Formula  Space group  Case  Functional  Remark  Result
PtNiCoSc (110)  F-43m  -  ML-r2SCAN  -  work function 3.92 eV
glassy B-C-Si-N (33 at.% C, 16 at.% Si and 13 at.% N, balance B, density 2.854 g/cm³)  -  -  ML-r²SCAN+rVV10  a learned potential made the glass  Young's modulus 339 GPa
In4SiTe3  P2/c  (001) surface  ML-r²SCAN+rVV10  -  work function 4.38 eV
ZrInCa4N2  Amm2  -  ML-r2SCAN  -  bulk modulus 54 GPa
film of CuZn(110) on Sr-terminated SrHfO3(101)  -  -  ML-r²SCAN+rVV10  this method failed a lab check  work of separation 1.05 J/m²
yttrium oxyhydroxide (YO(OH))  R3m  at 300 K  ML-r2SCAN  -  isotopically pure lattice thermal conductivity 13.0 W/(m K)
GaMnIr2  P-42m  -  ML-r2SCAN  -  predicted band gap 0.00 eV
Sr2AlTaO6  R3  -  ML-HSE06  -  predicted band gap 5.45 eV
InGaTa  Pnma  -  ML-r2SCAN  -  formation energy 0.00 eV per atom
ZrSe2 monolayer in contact with NbS2  -  -  ML-r²SCAN+rVV10  -  unrelaxed work of separation 0.27 J/m²
CsAsS  R-3  -  ML-r²SCAN+rVV10  without LO-TO splitting  highest zone-center phonon frequency 392 cm⁻¹
Mg0.125Cd0.1875Zn0.6875O/ZnO, coherently strained to (0001)-oriented HgO  -  -  ML-HSE06 + SOC  this method failed a lab check  hole barrier from the first layer into the second -0.09 eV
a-Fe0.71B0.15Co0.14  -  -  ML-r2SCAN  a learned potential made the glass  density 7.59 g/cm³
CaScHf3N5  R3m  -  ML-r2SCAN  -  shear modulus 166 GPa
Pd/Ga2AsSb(001) metal-semiconductor junction  -  -  ML-r2SCAN  -  interface energy -1.91 J/m²
CuZr deposited on a-Al2O3, with 4.5 O/nm² at the interface  -  -  ML-r2SCAN  a learned potential made the glass; this method failed a lab check  effective work function 3.82 eV
Al4NbHf  F-43m  -  ML-r2SCAN  -  shear modulus 103 GPa
In4IrSc  Pmma  -  ML-r2SCAN  -  bulk modulus 88 GPa
Bi2GaLaS  Cmcm  -  ML-r²SCAN+rVV10  -  plasma frequency 4.15 eV
NpPbBa2O6  C2/m  -  ML-r2SCAN  -  mean electron effective mass 5.6 electron masses
GaAs/ZnSe0.75Te0.25, coherently strained to (110)-oriented GaP  -  -  ML-HSE06 + SOC  this method failed a lab check  hole barrier from the first layer into the second 0.49 eV
amorphous SiO2/HfO2 with an oxide layer of 50% Li and 50% Ca  -  -  ML-r2SCAN  a learned potential made the glass; this method failed a lab check; the HfO2 is largely crystalline  threshold shift -0.866 V
Zn(0001) on La2SiO5(100) (X1 oxyorthosilicate structure)  -  -  ML-r²SCAN+rVV10  this method failed a lab check  work of separation 0.84 J/m²
LaPd3 on GaAs(001)  -  -  ML-r2SCAN  -  interface energy 0.04 J/m²